{"compound": "Rb3IrSi4", "space_group": "Pmmn", "method": "ML-r2SCAN", "mean electron effective mass [electron masses]": 0.7}
{"compound": "C2H3NaN4", "space_group": "C2/c, #15", "method": "ML-r²SCAN+rVV10", "mean electron effective mass [electron masses]": 3}
{"compound": "YBiCr2O6", "space_group": "R3", "method": "ML-r²SCAN+U", "mean electron effective mass [electron masses]": 1.0}
{"compound": "CsH2PdO2", "space_group": "Pnnm, #58", "method": "ML-r²SCAN+rVV10", "mean electron effective mass [electron masses]": 2.4}
{"compound": "MgSn2Se3", "space_group": "P-3m1, #164", "method": "ML-r²SCAN+rVV10", "mean electron effective mass [electron masses]": 0.22}
{"compound": "C32H36N2", "space_group": "P-1, #2", "method": "ML-r²SCAN+rVV10", "mean electron effective mass [electron masses]": 5}
{"compound": "AcCrTe3", "space_group": "Pnma, #62", "method": "ML-r²SCAN, without spin-orbit coupling, over all directions", "mean electron effective mass [electron masses]": 0.6}
{"compound": "YOF", "space_group": "P2_1/c, #14", "method": "ML-r2SCAN", "mean electron effective mass [electron masses]": 0.6}
{"compound": "Rb2Ce2TiSiO6(CO3)2", "space_group": "P-1, #2", "method": "ML-r²SCAN+U", "mean electron effective mass [electron masses]": 17}
{"compound": "La2TeO6", "space_group": "I4/mcm", "method": "ML-r2SCAN", "mean electron effective mass [electron masses]": 0.7}
{"compound": "TlTeH", "space_group": "Cmcm", "method": "ML-r2SCAN", "mean electron effective mass [electron masses]": 0.20}
{"compound": "LiBiTiO4", "space_group": "P2/c, #13", "method": "ML-r²SCAN+rVV10", "mean electron effective mass [electron masses]": 1.2}
{"compound": "K2UBr2Cl4", "space_group": "C2/m", "method": "ML-r²SCAN+U", "mean electron effective mass [electron masses]": 17}
{"compound": "ordered In0.25Ga1.75Te2.625S0.375", "space_group": "P2_1, #4", "method": "ML-r²SCAN+rVV10", "mean electron effective mass [electron masses]": 0.4}
{"compound": "NaAs(SO4)2", "space_group": "C2/m, #12", "method": "ML-r2SCAN", "mean electron effective mass [electron masses]": 2.0}
{"compound": "ordered Al0.5Ga0.5", "space_group": "P2_13, #198", "method": "ML-HSE06 with spin-orbit coupling where it matters, over all directions", "mean electron effective mass [electron masses]": 0.27}
{"compound": "MgMn2Cd2FeO8", "space_group": "P4_122, #91", "method": "ML-r²SCAN+U", "mean electron effective mass [electron masses]": 1.7}
{"compound": "SrZn2BeO4", "space_group": "I-42m, #121", "method": "ML-r2SCAN", "mean electron effective mass [electron masses]": 0.3}
{"compound": "Sr3Nd2Ag3I3Br12", "space_group": "P2_1/m, #11", "method": "ML-r²SCAN+rVV10", "mean electron effective mass [electron masses]": 1.4}
{"compound": "CdScO(AsO4)", "space_group": "C2/c, #15", "method": "ML-r2SCAN", "mean electron effective mass [electron masses]": 0.4}
{"compound": "In5S5Br", "space_group": "Pmn2_1, #31", "method": "ML-r²SCAN+rVV10", "mean electron effective mass [electron masses]": 0.6}
{"compound": "Ba6MnO8", "space_group": "Fm-3m, #225", "method": "ML-r²SCAN+U", "mean electron effective mass [electron masses]": 1.2}
{"compound": "Sr2YSbO6", "space_group": "C2/m, #12", "method": "ML-r2SCAN", "mean electron effective mass [electron masses]": 0.5}
{"compound": "Er(IO3)3·2H2O", "space_group": "P-1, #2", "method": "ML-r²SCAN+rVV10", "mean electron effective mass [electron masses]": 2.1}
{"compound": "LiVRuSi", "space_group": "P-1, #2", "method": "ML-r2SCAN", "mean electron effective mass [electron masses]": 0.7}
{"compound": "Bi2ZnTiS6", "space_group": "C2", "method": "ML-r²SCAN+rVV10", "mean electron effective mass [electron masses]": 1.2}
{"compound": "LaSmW2O9", "space_group": "P2_1/c, #14", "method": "ML-r2SCAN", "mean electron effective mass [electron masses]": 4}
{"compound": "RbK2In3O6", "space_group": "P-3m1, #164", "method": "ML-r2SCAN", "mean electron effective mass [electron masses]": 0.3}
{"compound": "Ca3MgS4", "space_group": "Pmn2_1, #31", "method": "ML-r²SCAN+rVV10", "mean electron effective mass [electron masses]": 0.6}
{"compound": "BaSbLiSe3", "space_group": "Cmcm", "method": "ML-r2SCAN", "mean electron effective mass [electron masses]": 0.3}
{"compound": "CoFeO(SO4)", "space_group": "Pnma, #62", "method": "ML-r²SCAN+U", "mean electron effective mass [electron masses]": 17}
{"compound": "ZnCu4HgO4", "space_group": "P-42m", "method": "ML-r²SCAN+U", "mean electron effective mass [electron masses]": 0.8}